Estimated by a model fitted to DFT

LaOBr(001) deposited on RbYS2(0001) by estimated r2SCAN+rVV10 -> work of separation 0.2 J/m²
PtTe2(0001) deposited on PdSi(011) by estimated r2SCAN+rVV10 -> work of separation 1.03 J/m²
MgSb2O6(001) deposited on ZnSe2(100) by estimated r2SCAN+rVV10 -> work of separation 1.28 J/m²
CoAl(110) on RuO2(101) (rutile structure) by estimated r2SCAN+rVV10 (remark: this method has passed no lab check, and failed one on pairs that react) -> work of separation 3.17 J/m²
CoAsS(120) deposited on SrCN2(01-12) by estimated r2SCAN+rVV10 -> work of separation 0.62 J/m²
ZrTe2(0001) deposited on Mg2NF(001) by estimated r2SCAN+rVV10 (remark: this method failed a lab check: work of separation) -> work of separation 0.42 J/m²
MnIr(110) deposited on ZrGe2(001) by estimated r2SCAN+rVV10 -> work of separation 3.45 J/m²
AlN(10-10) deposited on MgGeP2(100) by estimated r2SCAN+rVV10 -> work of separation 1.39 J/m²